1. junction between AlP₀.₁₂₅As₀.₈₇₅ and AlAs, pseudomorphic on Al₀.₉₃₇₅Ga₀.₀₆₂₅As(001): ML-HSE06 with spin–orbit coupling (remark: this method failed a lab check) electron barrier from the first layer into the second 0.06 eV
2. junction between Si₀.₅Ge₀.₃₇₅Sn₀.₁₂₅ and Si, pseudomorphic on Ge(001): ML-HSE06 with spin–orbit coupling (remark: this method failed a lab check) hole barrier from the first layer into the second 0.30 eV
3. largely disordered Ni₃Y on an a-Al₂O₃ substrate: ML-r2SCAN (remark: a learned potential made the glass) unrelaxed work of separation 3.37 J/m²
4. Fe₂Ca₂TeSe₃O₁₆ (space group Aem2): ML-r2SCAN mean lattice thermal conductivity with one isotope of each element at 300 K by the Boltzmann equation in r2SCAN 1.54 W/(m K)
5. Al2SbAs (space group Pbcm): ML-LDA estimated band gap 0.79 eV
6. C₁₅H₁₃FBr₂O₂S (space group P1̄): ML-r2SCAN+rVV10 hole mass 9.4 m_e
7. single-layer Bi₂Te₃/In(101): ML-r2SCAN+rVV10 unrelaxed work of separation 0.46 J/m²
8. K₃BSe₂Te (space group P2₁/m), (011) surface plane: ML-r2SCAN+rVV10 ionization energy 4.07 eV
9. single-layer MoSSe (S side down)/ZrSiS: ML-r2SCAN+rVV10 with HSE06 band edges (remark: this method failed a lab check) electron barrier 0.55 eV
10. Cs4BaHf3S9 (space group R3): ML-HSE06 electronic permittivity 4.43
11. NdKF₁₀Al₂ (space group P2₁/m), interstitial K diffusion, ion charge: 1, path: the easiest: ML-r2SCAN on a learned potential's paths migration barrier 0.90 eV
12. Si₀.₉₁Al₀.₀₉O₀.₉₄N₀.₆₈ glass: ML-r2SCAN+rVV10 (remark: a learned potential made the glass) formation energy -2.07 eV/atom
13. B4Sb3As (space group P-3m1), B migration by the interstitial mechanism, path: the easiest: ML-r2SCAN+rVV10 on a learned potential's paths migration barrier 0.84 eV
14. NbRhCa₂O₆ (space group P2₁/c): ML-r2SCAN+U shear modulus 88 GPa
15. P63/mmc Pr(0001) on R-3m MgB9N(0001): ML-r2SCAN+rVV10 (remark: this method failed a lab check) work of separation 3.13 J/m²
16. Ta₆Rb₈O₁₉ (space group P3m1), Ta self-interstitial (Taᵢ): ML-DD-RSH-CAM (remark: further charges may be stable) transition level above valence band (+1/0) 5.49 eV